Formula  Symmetry  Method  Remark  Estimated dE_g/d ln V [eV]
Cs2AgTaS4  Fddd, orthorhombic  ML-r2SCAN+rVV10  -  -0.04
NaDySe2  Cm, monoclinic  ML-r²SCAN  4f levels left out  2.62
SiN2O7  P63/m  ML-r²SCAN  -  -1.24
Y3NiAlS7  P63, hexagonal  ML-r²SCAN  -  1.75
Sr2LiInO3S  P4/nmm, tetragonal  ML-r²SCAN  -  -6.78
Mn2FeCo3F12  P21  ML-r²SCAN  -  1.41
AgGaSiO4  I-4, tetragonal  ML-r²SCAN  -  0.50
Tl6RuBr10  P2/m, monoclinic  ML-r2SCAN+rVV10  -  1.10
Mn2H5FN6PbS  P21/c, monoclinic  ML-r2SCAN+rVV10  -  1.39
Mg3P2  P-3m1, trigonal  ML-r2SCAN+rVV10  -  1.50
CrSnF7  Imma, orthorhombic  ML-r2SCAN+U  -  -0.68
Mg4B2Te6O25  P-3, trigonal  ML-r²SCAN  -  -5.39